# Estimates from a network trained on simulations for materials that may not exist (not simulated directly)

When the palladium gallium silicide Pd₈Ga₂Si (C2/m, No. 12) is calculated with ML-r²SCAN, the interband ε2 (1 eV) is 29.6.

When the Ca-Pd-Cu compound CaPdCu (Imma, No. 74) is calculated with ML-r²SCAN, the interband ε2 (1 eV) is 42.5.

When the Ba-Mg-Ga-Sn compound BaMgGaSn₂ (I4̄m2, No. 119) is calculated with ML-r²SCAN, the interband ε2 (1 eV) is 18.4.

We ran ML-r²SCAN on the Sc-Ru-Ga compound Sc₂Ru₂Ga (Immm, No. 71) and found that its interband ε2 (1 eV) is 33.2.

When the strontium titanium cobalt arsenide SrTiCoAs₂ (P2₁/m, No. 11) is calculated with ML-r²SCAN, the interband ε2 (1 eV) is 12.0.

We ran ML-r²SCAN on the Ti-Cu-Ir-Rh compound Ti₁₈Cu₅Ir₄Rh₂₁ (R3̄, No. 148) and found that its interband ε2 (1 eV) is 40.5.

We ran ML-r²SCAN on MgHf2NiIr2Zn3 (Amm2) and found that its interband ε2 (1 eV) is 44.9.

We ran ML-r²SCAN on Co6Ir4Ga9Al (Cmc21) and found that its interband ε2 (1 eV) is 30.6.